ML-HSE06 predicts that the (11-20) surface of LiCa2CuSeS2 in R3m (from the bulk band edges) has an ionization potential (IP) of 4.44 eV.
ML-HSE06 predicts that the (011) facet of Pr(SO4)Re in P21/c, monoclinic (from the bulk band edges) (remark: 4f levels left out) has an ionization potential (IP) of 6.36 eV.